- (011)-oriented monoclinic Al16Cu16S15Se16Te surface (C2): ML-r2SCAN surface energy 0.51 J/m2